# Surrogate-model predictions (not simulated directly)

Within ML-r²SCAN, amorphous SiO₂/HfO₂ with a mixed-oxide dipole layer (50% Mo, 50% Lu) (remark: a learned potential made the glass; this method failed a lab check; the HfO2 is largely crystalline) is found to have a Vth shift of -0.114 V. amorphous SiO₂/HfO₂ with a mixed-oxide dipole layer (75% In, 25% Tl) was studied in ML-r²SCAN (remark: a learned potential made the glass; this method failed a lab check; the HfO2 is largely crystalline), where its Vth shift equals -0.507 V. Within ML-r²SCAN, amorphous SiO₂/HfO₂ with a mixed-oxide dipole layer (50% Ba, 50% Al) (remark: a learned potential made the glass; this method failed a lab check; the HfO2 is largely crystalline) is found to have a Vth shift of -0.733 V. Within ML-r²SCAN, a stack with Y oxide between amorphous SiO₂ and amorphous HfO₂ (remark: a learned potential made the glass; this method failed a lab check; the HfO2 is largely crystalline) is found to have a Vth shift of -0.389 V. Within ML-r²SCAN, amorphous SiO₂/HfO₂ with a mixed-oxide dipole layer (75% Ti, 25% Zr) (remark: a learned potential made the glass; this method failed a lab check; the HfO2 is largely crystalline) is found to have a Vth shift of -0.066 V. amorphous SiO₂/HfO₂ with a mixed-oxide dipole layer (75% Ga, 25% Ti) was studied in ML-r²SCAN (remark: a learned potential made the glass; this method failed a lab check; the HfO2 is largely crystalline), where its Vth shift equals 0.108 V. amorphous SiO₂/HfO₂ with a mixed-oxide dipole layer (75% Ta, 25% Sc) was studied in ML-r²SCAN (remark: a learned potential made the glass; this method failed a lab check; the HfO2 is largely crystalline), where its Vth shift equals -0.119 V. Within ML-r²SCAN, amorphous SiO₂/HfO₂ with a mixed-oxide dipole layer (50% Ge, 50% V, 3.6×10¹⁴ cations/cm²) (remark: a learned potential made the glass; this method failed a lab check; the HfO2 is largely crystalline) is found to have a Vth shift of -0.179 V.